Estimates for ideal, clean interfaces

| formula | theory | remark | result |
|---|---|---|---|
| cubic Al(100) grown on cubic CsCl(100) | ML-estimated r2SCAN+rVV10 | this method failed a lab check: work of separation | work of separation per unit area 0.4 J/m^2 |
| cubic YPt2(111) grown on cubic Fe(100) | ML-estimated r2SCAN+rVV10 | - | work of separation per unit area 3.3 J/m^2 |
| orthorhombic Cs2P3(001) grown on tetragonal Ag2BaGeS4(001) | ML-estimated r2SCAN+rVV10 | - | work of separation per unit area 0.4 J/m^2 |
| Ce(001)/Ti-terminated Ti2AlN(0001) | ML-estimated r2SCAN+rVV10 | this method has passed no lab check, and failed one on pairs that react | interface separation energy 2.9 J/m^2 |
| tetragonal NbAs(101) grown on cubic Co2FeAl(111) | ML-estimated r2SCAN+rVV10 | - | work of separation per unit area 3.6 J/m^2 |
| Pm-3m YPd3(111) on Fm-3m Ir(100) | ML-estimated r2SCAN+rVV10 | - | work of separation per unit area 4.1 J/m^2 |
| cubic TmTl(110) grown on tetragonal Bi2O2Se(101) | ML-estimated r2SCAN+rVV10 | this method failed a lab check: work of separation | work of separation per unit area 1.9 J/m^2 |
| cubic DyH2(111) grown on orthorhombic FeP2(010) | ML-estimated r2SCAN+rVV10 | this method failed a lab check: work of separation | work of separation per unit area 2 J/m^2 |